# Values estimated by a neural network (not simulated directly)

MgMoP2 (P63/mmc) | ML-HSE06 | estimated least direct gap: 1.5 eV
Ti2Pd2SnSb (I-42d, no. 122) | ML-r²SCAN | vibrational free energy (100 K): 25 meV/atom